Calculated results with some random noise added

compound  case  theory  binding energy E$_b$ (> 0 is attractive) for neutral defects [eV]
monoclinic hafnia  complex formed by C replacing O and Ti replacing Hf (C$_{\mathrm{O}}$–Ti$_{\mathrm{Hf}}$)  approximate HSE06 hybrid DFT  1.74